ML-HSE06 predicts that a (1 1 0)-oriented ordered Ba0.4Sr0.6O surface (Immm) (from the bulk band edges) has an ionisation energy of 4.0 eV.
ML-HSE06 predicts that a (1 3 1)-oriented ordered Rb0.5Li1.5Se surface (C2/m) (from the bulk band edges) has an ionisation energy of 4.9 eV.